A fitted model's guesses for possibly hypothetical materials (not simulated directly).

At the ML-DFT (PBEsol) level, Rh2OsAs2 [I4/mmm, #139] shows an incompressibility of 214 GPa.